Formula & Symmetry & Functional & Interband ε2 (2 eV) \\
\hline
NiWP$_6$ & C2/m & ML-r²SCAN & 17 \\
Zr3Ru4Cr & I4/mmm & ML-r²SCAN & 26 \\
Mg$_4$GePd$_7$W$_4$ & Cmcm & ML-r²SCAN & 21 \\
PdSc$_2$Si & P2$_1$/m & ML-r²SCAN & 18 \\